ML-r2SCAN+rVV10 predicts that C14H16B2FeO4 (space group C2/m) has an effective mass of a hole (m*h) of 28.0 mₑ.
ML-r2SCAN+rVV10 predicts that silver molybdenum tungsten selenide (Ag6Mo2WSe12) (space group I-42m) has an effective mass of a hole (m*h) of 0.91 mₑ.
ML-r2SCAN meta-GGA gives sodium cadmium indium fluoride (NaCd2InF8) (space group Cmmm) an effective mass of a hole (m*h) of 3.5 mₑ.
ML-r2SCAN+rVV10 predicts that bismuth rhodium selenide (BiRhSe) (space group P2_13) has an effective mass of a hole (m*h) of 0.37 mₑ.
ML-r2SCAN meta-GGA gives thorium dioxide (space group Pnma) an effective mass of a hole (m*h) of 1.62 mₑ.
ML-r2SCAN meta-GGA predicts that potassium mercury cadmium fluoride (K3HgCd2F9) (space group P-3m1) has an effective mass of a hole (m*h) of 1.27 mₑ.
ML-r2SCAN+rVV10 predicts that CaLa2GeS6 (space group C2/c) has an effective mass of a hole (m*h) of 1.07 mₑ.
ML-r2SCAN+rVV10 gives Na3Ba3GaP4 (space group P63mc) an effective mass of a hole (m*h) of 0.72 mₑ.
ML-r2SCAN meta-GGA predicts that MgVO3Cl (space group Pnma) has an effective mass of a hole (m*h) of 4.7 mₑ.
ML-r2SCAN+U+rVV10 predicts that Mn(CO3)(O2) (space group P1) has an effective mass of a hole (m*h) of 11.6 mₑ.
ML-r2SCAN meta-GGA predicts that YCuSnSe2S (space group Cmcm) has an effective mass of a hole (m*h) of 1.05 mₑ.
ML-r2SCAN+rVV10 gives Mg2SnS2Br2 (space group P21/c) an effective mass of a hole (m*h) of 0.73 mₑ.
ML-r2SCAN+rVV10 gives lanthanum yttrium tin oxide (LaYSn2O5) (space group Pnma) an effective mass of a hole (m*h) of 1.15 mₑ.
ML-r2SCAN meta-GGA gives magnesium indium oxide (Mg2In2O5) (space group P4/ncc) an effective mass of a hole (m*h) of 2.14 mₑ.
ML-r2SCAN+rVV10 predicts that ZnGa2Se2S2 (space group P2_1/m) has an effective mass of a hole (m*h) of 0.80 mₑ.
ML-r2SCAN+U+rVV10 predicts that Mn(NH3)2Br2 (space group C2/m) has an effective mass of a hole (m*h) of 3.4 mₑ.
ML-r2SCAN meta-GGA gives ZnGa2SiN4 (space group Pmn2_1) an effective mass of a hole (m*h) of 1.28 mₑ.
ML-r2SCAN+rVV10 gives LaMgInTe3 (space group Cmcm) an effective mass of a hole (m*h) of 0.68 mₑ.
ML-r2SCAN+rVV10 gives Tl8In3I6O3F2 (space group P-1) an effective mass of a hole (m*h) of 2.29 mₑ.
an ML model of a calculation of effective masses (r2SCAN on HSE06's structure, without spin-orbit coupling) gives sodium thallium rhodium oxide (Na2TlRhO4) (space group P2/c) an average hole effective mass of 3.8 mₑ.
ML-r2SCAN+rVV10 gives Cs2LiTl2ZnBiI10 (space group C2) an effective mass of a hole (m*h) of 1.67 mₑ.
ML-r2SCAN+rVV10 predicts that lithium niobium silver selenide (LiNb2AgSe10) (space group C2/c) has an effective mass of a hole (m*h) of 2.47 mₑ.
ML-r2SCAN meta-GGA predicts that Zn14SiBi7Sb7O44 (space group P2_1) has an effective mass of a hole (m*h) of 7.2 mₑ.
ML-r2SCAN+rVV10 gives Nb2OTe4Cl10 (space group P-1) an effective mass of a hole (m*h) of 3.15 mₑ.